# A fitted model's guesses for possibly hypothetical materials (not simulated directly)

We ran ML-r2SCAN on the (100) surface of EuBe (space group Fm-3m) and found that its WF is 2.58 eV.